In0.25Ga0.75As0.1875Sb0.8125/InAs0.3125P0.6875 on AlAs0.66Sb0.34(110) was studied in ML-HSE06 with spin–orbit coupling (remark: this method failed a lab check), where its VBO (In0.25Ga0.75As0.1875Sb0.8125 relative to InAs0.3125P0.6875) equals 1.05 eV.
ZrMnSi2 in P-6m2 was studied in ML-r²SCAN, where its predicted electronic band gap equals 0.00 eV.
amorphous W63N17P20 was studied in ML-r²SCAN (remark: a learned potential made the glass), where its formation energy E_f equals 0.04 eV per atom.
Ba2NbO3N in P3m1 was studied in ML-r²SCAN, where its ε∞ equals 4.62.
Within ML-HSE, CaF2(1 0 0) in P42/mnm (from the bulk band edges) is found to have an ionization energy of 10.45 eV.
Within ML-r²SCAN+rVV10, a Sb(0001)/Li2O(111) stack (remark: this method failed a lab check) is found to have a work of separation (WoS) of 0.28 J m-2.
the AgNbO3/K0.5Ag0.5Ta0.75Nb0.25O3 heterojunction (substrate: SrZrO3(001)) was studied in an ML model of a dielectric-dependent hybrid with spin–orbit coupling (remark: this method failed a lab check), where its CBO (K0.5Ag0.5Ta0.75Nb0.25O3 relative to AgNbO3) equals 0.48 eV.
Within ML-HSE, GeF4 in I-43m is found to have a predicted electronic band gap of 8.05 eV.